Wherever a method is named below, the value is a machine-learned estimate of what it would give, not a calculation or measurement. Some random noise has been added.

Using estimated HSE06, we find that the defect-pair binding energy (all species neutral, positive for attraction) for a substitutional Cu atom with the Cr_i defect as its nearest neighbour in germanium is 1.7 eV.
[estimated HSE06] The pairwise binding energy for one O atom in place of a host Ge atom with one Cd atom in place of a host Ge atom as its nearest neighbour in Ge (Fd-3m) (remark: all defects neutral) is 2.2 eV.
The estimated r2SCAN functional places the interfacial segregation energy (energy at the preferred interface site, taking the semiconductor interior as zero) for Zr at an interstitial site sitting between the W (bcc) film and the Ge(001) surface (remark: an idealized interface) at -1.9 eV.
We consider a pair of adjacent defects in SiGe, ordered as zinc blende (the real alloy is random) comprising substitutional Bi on the Si site and a single Sc interstitial, for which the estimated HSE06 binding energy (energy released when two neutral defects form a neutral pair) is about 0.4 eV.
